ML estimates for known or invented materials (not simulated directly):

formula	space group	system	method	remark	result
CaSn3O4	R3m	-	ML-HSEsol	-	estimated energy band gap 2.00 eV
non-crystalline Sb0.45S0.2As0.19Se0.16	-	-	ML-r2SCAN+rVV10	a learned potential made the glass	Young's modulus E 24.7 GPa
non-crystalline silicon magnesium oxynitride (Si0.96Mg0.04O1.474N0.324)	-	-	an ML model of a learned potential	-	density 2.41 g/cm³
ZnCd3Sn2Sb6(010) slab	Pbca	-	ML-DFT-r2SCAN	-	E_ads(H) from r2SCAN 0.13 eV
LaYGe2O7	Pmma	-	ML-r2SCAN+rVV10	-	bulk elastic modulus 151 GPa
BaTa2O6	C222	neutral Ta vacancy, Ta-rich	ML-DFT-r2SCAN	-	ΔE_f 15.25 eV
C28H24N8O10Be	P-1	-	ML-r2SCAN+rVV10	-	valence-band hole effective mass 11.3 m_0
non-crystalline Al0.52Zr0.38Hf0.1O1.74	-	-	ML-DFT-r2SCAN	a learned potential made the glass	static relative permittivity ε_r 15.5
Sn3Ir	Pmmm	-	ML-DFT-PBEsol	-	bulk resistivity at room temperature 28.8 micro-ohm cm
cubic Al3 Bi1 Co1 N3	Pm3̄m	paired Al-on-Bi and Bi-on-Al antisites, charge: 0	ML-DFT-r2SCAN	-	close anti-site pair energy 3.69 eV
GaAs0.5625P0.4375/Si0.40625Ge0.59375 on Ge(110)	-	-	ML-HSE06 + SOC	this method failed a lab check	CBM of Si0.40625Ge0.59375 relative to GaAs0.5625P0.4375 -0.25 eV
stack with a mixed oxide of aluminum (50%) and polonium (50%) between amorphous SiO2 and amorphous HfO2 at a coverage of 10.9×10¹⁴ cations/cm²	-	-	ML-DFT-r2SCAN	a learned potential made the glass; this method failed a lab check; the HfO2 is largely crystalline	threshold voltage shift -0.600 V
Co2Fe2Si	P-3m1	-	ML-DFT-r2SCAN	-	bulk resistivity at room temperature 9.6 micro-ohm cm
amorphous Ge52Si6Te19Se23	-	-	ML-DFT-r2SCAN	a learned potential made the glass	static relative permittivity ε_r 21.8
non-crystalline silicon strontium aluminum oxynitride (Si0.67Sr0.2Al0.13O0.694N0.694)	-	-	ML-r2SCAN+rVV10	a learned potential made the glass	density 3.22 g/cm³
non-crystalline Ge0.35Al0.23Hf0.22Ti0.2O1.89	-	-	ML-r2SCAN+rVV10	a learned potential made the glass	density 5.17 g/cm³